ML estimates for known or invented materials (not simulated directly):

ML-r²SCAN with HSE06's shift run on amorphous (TeO₂)₀.₄₉₂(SiO₂)₀.₄₃₉(In₂O₃)₀.₀₇ (remark: a learned potential made the glass; this method failed a lab check) finished: estimated Tauc gap = 3.86 eV
ML-r²SCAN with HSE06's shift run on non-crystalline Si0.46Ba0.31Na0.23O1.34 (remark: a learned potential made the glass; this method failed a lab check) finished: estimated Tauc gap = 5.57 eV
ML-r²SCAN with HSE06's shift run on amorphous Ti76Nb24 oxide (remark: a learned potential made the glass; this method failed a lab check) finished: estimated Tauc gap = 4.03 eV
ML-r²SCAN with HSE06's shift run on amorphous (Ta₂O₅)₀.₂₉₄(TiO₂)₀.₄₅₈(ZrO₂)₀.₂₃₅(Nb₂O₅)₀.₀₁₃ (remark: a learned potential made the glass; this method failed a lab check) finished: estimated Tauc gap = 4.31 eV
ML-r²SCAN with HSE06's shift run on amorphous Bi41B37Mo16Si6 oxide (remark: a learned potential made the glass; this method failed a lab check) finished: estimated Tauc gap = 3.81 eV
ML-r²SCAN with HSE06's shift run on amorphous Ta77Hf13Si10 oxynitride with 67% N (remark: a learned potential made the glass; this method failed a lab check) finished: estimated Tauc gap = 3.04 eV
ML-r²SCAN with HSE06's shift run on non-crystalline titanium zirconium oxynitride (Zr/(Ti+Zr) = 0.17, N/(N+O) = 0.15) (remark: a learned potential made the glass; this method failed a lab check) finished: estimated Tauc gap = 3.46 eV
ML-r²SCAN with HSE06's shift run on non-crystalline Ge0.41As0.4Sb0.12Se0.07 (remark: a learned potential made the glass; this method failed a lab check) finished: estimated Tauc gap = 0.38 eV
ML-r²SCAN with HSE06's shift run on non-crystalline Ga0.12As0.21Te0.62S0.05 (remark: a learned potential made the glass; this method failed a lab check) finished: estimated Tauc gap = 0.70 eV
ML-r²SCAN with HSE06's shift run on amorphous In81Zn14W5 oxide (remark: a learned potential made the glass; this method failed a lab check) finished: estimated Tauc gap = 2.34 eV
ML-r²SCAN with HSE06's shift run on non-crystalline As0.56S0.44 (remark: a learned potential made the glass; this method failed a lab check) finished: estimated Tauc gap = 1.63 eV
ML-r²SCAN with HSE06's shift run on non-crystalline silicon zirconium calcium oxynitride (Zr/(Si+Zr+Ca) = 0.22, Ca/(Si+Zr+Ca) = 0.06, N/(N+O) = 0.33) (remark: a learned potential made the glass; this method failed a lab check) finished: estimated Tauc gap = 4.05 eV
ML-r²SCAN with HSE06's shift run on non-crystalline Ta0.85Hf0.15O2.43 (remark: a learned potential made the glass; this method failed a lab check) finished: estimated Tauc gap = 4.69 eV
ML-r²SCAN with HSE06's shift run on non-crystalline Ta0.41Nb0.36Si0.23O2.38 (remark: a learned potential made the glass; this method failed a lab check) finished: estimated Tauc gap = 4.45 eV
ML-r²SCAN with HSE06's shift run on non-crystalline yttrium hafnium oxynitride (Hf/(Y+Hf) = 0.49, N/(N+O) = 0.29) (remark: a learned potential made the glass; this method failed a lab check) finished: estimated Tauc gap = 3.64 eV
ML-r²SCAN with HSE06's shift run on amorphous Hf51Ba49 oxide (remark: a learned potential made the glass; this method failed a lab check) finished: estimated Tauc gap = 5.12 eV